Estimates, from a fitted model

For each compound: ML-estimated bulk modulus [GPa]; ML-estimated indentation hardness [GPa]; ML-estimated highest phonon frequency [cm-1]; ML-estimated room-temperature thermal conductivity [W/(m K)]
Fe$_3$Nb$_2$Sm$_9$GeO$_{24}$ | 158 8 765 1.5
NaBi$_{0.9}$Sb$_{0.1}$S$_2$ | 38.6 1.0 266 0.8
Si$_{0.98}$Ge$_{0.02}$Te$_2$ | 18.1 1.9 411 2.1
CuRePb2O6 (P21/c) | 39.3 2.9 886 1.2
tantalum europium oxide (TaEuO4) | 170 9 797 4.5
TiW$_2$O$_8$ | 79 5.2 1040 3.7
Zr2Si0.3Ge0.7 | 126 10 325 23
TiMnSe$_3$ | 46.9 2.4 281 1.5